Estimates, from a fitted model

For each compound: ML-estimated fundamental band gap [electron volts]; ML-estimated atomic volume [Å³]
Mg0.4Ni1.6FeSbO6 (#146): 2.16, 10.5
NdMg2H7Pd: 1.12, 10.3
Ba0.9Mg0.1S: 3.56, 31
S0.98Sb0.02 (#229): 2.54, 27
HfS1.04O0.96: 3.45, 15.4
ZnNb2Sr3O9: 3.83, 12.9
PrIn0.5Y0.5O3: 4.32, 14.6
Ba0.25Ca0.75Bi6P4O20 (#2): 3.61, 13.6
PrMn0.9Zn0.1PO: 0.86, 17.1
NaSn2BiO6: 3.15, 12.8
Hg0.9Mg0.1In2Te4: 0.98, 34
Cu4Rb4Si19: 1.13, 20
Cu0.99Ag0.01InTe2 (#122): 0.96, 30
VMnGdO5: 2.04, 13.0
Rb6TeBr4: 3.63, 43
Na0.7Li0.3ScSe2O6: 5.38, 14.3
P2Rh0.94Pd0.06: 0.88, 14.9
Zn2Li3Cl7: 6.17, 21
HgSnBaSe4: 2.21, 31
Zn4P3: 1.26, 18.5
Cd0.96Zn0.04S: 2.46, 25
GdLiI4: 3.81, 36
Mo3Yb2O12: 3.71, 14.7
GaCuSn0.02Ge0.98Te4: 0.71, 29